## Ba₅MnTe₆ [C2/m, monoclinic], substitutional ruthenium impurity at the manganese site (RuMn), in the growth that favours it most
ML-r²SCAN+rVV10 with HSE06 band edges results
remark: further charges may be stable
defect formation energy with EF halfway between the VBM and CBM: 1.53 eV

## Ba₀.₅Sr₀.₅HfO₃/SrSnO₃ heterojunction, strained to CaSnSb₃ (001)
an ML model of a dielectric-dependent hybrid with spin–orbit coupling results
remark: this method failed a lab check
ΔEc (second layer relative to the first layer): -1.76 eV

## K₃VO₄ [P2₁3, cubic]
ML-HSE06 hybrid DFT results
estimated energy band gap: 5.63 eV

## non-crystalline Se-Ge-As (32 at.% Ge and 25 at.% As, balance Se)
ML-r²SCAN+rVV10 results
remark: a learned potential made the glass
density: 4.60 g/cc

## Rb₂PbSnSb₂ [P3m1, trigonal], (112̄0) face
ML-r²SCAN+rVV10 results
VBM depth below vacuum: 3.32 eV

## C₁₆H₁₄N₂O₅ [P1̄, triclinic]
ML-HSE06 hybrid DFT results
clamped-ion dielectric permittivity ε(∞): 3.01

## Bi₂Zr₄O₁₁ [C2/m, monoclinic], neutral vacant oxygen site (VO), O-rich
ML-r2SCAN meta-GGA results
ΔEf: 3.94 eV

## Sr₂HgMoO₆ [P2₁/c, monoclinic]
ML-HSE06 hybrid DFT results
clamped-ion dielectric permittivity ε(∞): 4.87